Predictions of a model fitted to DFT:

Crystal & Space group & Case & Functional & Remark & Result \\
\hline
Ni(100) contact to monolayer ZrSe₂ & - & - & ML-r2SCAN+rVV10 & - & unrelaxed W_sep 1.55 J/m² \\
orthorhombic CsInSiS₃ & Pmc2₁ & - & ML-r2SCAN+rVV10 & - & formation energy from the elements -0.97 eV per atom \\
amorphous SiO₂/HfO₂ interface modified by an oxide layer of 50 at.% Al and 50 at.% Lu on a cation basis & - & - & ML-DFT (r2SCAN) & a learned potential made the glass; this method failed a lab check; the HfO2 is largely crystalline & threshold voltage shift -0.091 V \\
triclinic Bi₆Te & P1̄ & (001) surface plane & ML-DFT (r2SCAN) & - & E_vac − EF 4.12 eV \\
tetragonal Na₁₀SnW₃S₁₆ & I4̄ & substitutional Ni impurity at the W site (NiW) & ML-r2SCAN with HSE06 band edges & further charges may be stable & acceptor ionization energy (0/-) 1.34 eV \\
Ba4In2N & I41/amd & In and Ba on each other's sites, charge: 0 & ML-DFT (r2SCAN) & - & site-exchange energy for two neighboring atoms 2.07 eV \\
orthorhombic Y₄RhSn₈ & Pmm2 & - & ML-DFT (r2SCAN) & - & ħω_p 3.72 eV \\
R3̄m CuAlO₂(011̄2) on I4/mmm Bi₂O₂Se(112) & - & - & ML-r2SCAN+rVV10 & this method failed a lab check & work of interfacial separation 0.64 J/m² \\